Machine-learning estimates, not calculations

compound	symmetry	system	theory	remark	result
Hf0.5Zr0.5O2 in hafnia's polar orthorhombic form, with Hf and Zr in alternate (001) planes	-	S on interstitial sites in charge state 0	ML-estimated r2SCAN	-	kinetic barrier to long-range diffusion 0.87 eV
4H-SiC	P63mc	interstitial Mn directly beside an extra Cr atom between lattice sites	estimated HSE06	shallow levels aren't counted	0/-1 level relative to the VBM 3.05 eV